The following values are all machine-learning estimates of the named functional's results, rather than calculations or measurements. Some random noise has been added.

Next is the Pd-on-Ge substitution paired with one Ag atom in place of a host Ge atom at nearest-neighbour distance in SiGe, ordered as zinc blende (the real alloy is random) (remark: all defects neutral), where ML-estimated HSE06 puts the defect-defect binding energy at 0.4 eV.
System: one C atom in an interstitial position adjacent to interstitial Li in anatase TiO2 (remark: all defects neutral); functional: ML-estimated HSE06; defect-pair binding energy: about 1.25 eV.
Note on Cu at an interstitial site with a single Mg atom replacing Ge as its nearest neighbour in SiGe, ordered as zinc blende (the real alloy is random): defect-pair binding energy (all species neutral, positive for attraction) with ML-estimated HSE06 is 2.24 eV.
When H at an interstitial site where ZrSi2 meets Ge(111) (remark: an idealized interface) is treated with ML-estimated r2SCAN, the energy of segregation (dopant at the optimal interface site minus dopant in the semiconductor) is -1.49 eV.
ML-estimated r2SCAN puts the interfacial segregation energy for a single Cr interstitial at an interface site in the ErSb (rock salt)/Si(110) stack (remark: an idealized interface) at -1.5 eV.
The segregation energy per atom (most stable interface position minus a position inside the semiconductor) for Zn substituting for Si at the interface of Si(111) with an overlayer of Ti2In5 (relaxed from COD 7222709) (remark: an idealized interface), according to ML-estimated r2SCAN, is about -1.41 eV.
Checked the ML-estimated r2SCAN+rVV10 work of separation (relaxed, with the impurity staying on whichever surface gives the lower energy) for the TiN(001)/ilmenite-type ZnTiO3(10-14) interface with Cl at a coverage of 0.58 ML (remark: this method failed a lab check: a work of adhesion's change between two substrates) and got about 0.5 J/m².
Using ML-estimated HSE06, we find that the binding energy (cost of moving the two defects far apart, all species neutral) for the first-neighbour pair formed by Cu at a site normally held by Ge and a substitutional Bi atom in Ge is 1.6 eV.
Within the ML-estimated HSE06 approximation, the interstitial-to-cluster binding energy for a single B interstitial added to a vacant site bordered by three As in substitutional positions in Si (Fd-3m) (remark: all defects neutral) takes the value 5.04 eV.
The ML-estimated HSE06 value of the neutral-pair binding energy for Fe on the W sublattice in the first coordination shell of a single O adatom in monolayer WS2 is 1.28 eV.
Note on substitutional Sn on the Si site at the Hf3Si2 (U3Si2 type)/Si(001) interface (remark: an idealized interface): bulk-to-interface segregation energy with ML-estimated r2SCAN is about 0.09 eV.
